Learned estimates of DFT results for possibly hypothetical materials.

| formula | symmetry | method | ε2 at 0.5 eV excluding the intraband (Drude) term |
|---|---|---|---|
| CaSn2 | R-3m, No. 166 | ML-r2SCAN | 1.38 |
| Sn2Pt9In | P4/mmm | ML-r2SCAN | 15.2 |
| Pd13Pt3 | Amm2, No. 38 | ML-r2SCAN | 103 |
| CaSe4Mg6 | I-42m, No. 121 | ML-r2SCAN | 20.2 |
| Y4Hf2Pt2Rh3 | Immm | ML-r2SCAN | 62 |
| SmMnZn4Rh | I4mm, No. 107 | ML-r2SCAN | 66 |
| Sm10Y3Bi9 | Immm, No. 71 | ML-r2SCAN+rVV10 | 32.9 |
| ScNi2RuB | P4/mmm | ML-r2SCAN | 26.4 |
| ZrNiP | P63/mmc, No. 194 | ML-r2SCAN | 16.1 |
| BeU2N2 | I4/mmm, No. 139 | ML-r2SCAN | 38.3 |
| MgIn5Pd | P4/mmm, No. 123 | ML-r2SCAN | 118 |
| HfRhPt | P63/mmc | ML-r2SCAN | 41.5 |
| LaSc2W6SeS8 | R-3, No. 148 | ML-r2SCAN | 4.8 |
| BaAlMgBi2 | P21/m, No. 11 | ML-r2SCAN+rVV10 | 9.4 |
| ScRu2Ga2 | I4/mmm, No. 139 | ML-r2SCAN | 35.6 |
| Y12Hf9Ti3Sn8 | Cmmm, No. 65 | ML-r2SCAN | 51 |
| Sc3Ta2Al18 | Pnma, No. 62 | ML-r2SCAN | 81 |
| YTiMoAg | P4/mbm | ML-r2SCAN | 66 |
| MgPd2Te | P4/mmm, No. 123 | ML-r2SCAN | 22.6 |
| Pt2AuAl | P4/mmm | ML-r2SCAN | 26.3 |
| PtAuMg2 | I4/mmm | ML-r2SCAN | 52 |
| TaTi5Ga2W6 | P-4m2 | ML-r2SCAN | 95 |
| Rh3Ga3Al8 | Immm | ML-r2SCAN | 56 |
| Y2Ag2Al | C2/m | ML-r2SCAN | 81 |
| EuCrAl4Si2 | P4/mmm, No. 123 | ML-r2SCAN | 36.4 |
| Sr2Sc6Si9Rh4Au | P-31m | ML-r2SCAN | 41.3 |
| Nb10PtW | C2/m, No. 12 | ML-r2SCAN | 137 |
| ScTiO | P4/nmm, No. 129 | ML-r2SCAN | 34.7 |
| Au2Cu2Sn | P4/mbm, No. 127 | ML-r2SCAN | 100 |
| Nb2Ga | Fmmm, No. 69 | ML-r2SCAN | 60 |
| Mg2ScPd9 | P4/mmm, No. 123 | ML-r2SCAN | 63 |
| Sn2Rh2In | P4/mbm, No. 127 | ML-r2SCAN | 39.5 |